# ML estimates for known or invented materials (not calculations)

compound	functional	remark	interfacial work of separation [J/m2]
CoSi(100) [P2_13] grown on ZnTe(110) [F-43m]	ML-r2SCAN+rVV10	this method failed a lab check	1.02